Within ML-DFT-r2SCAN, Lu2 Pt2 Se7 (space group No. 227) is found to have a predicted band gap of 0.38 eV.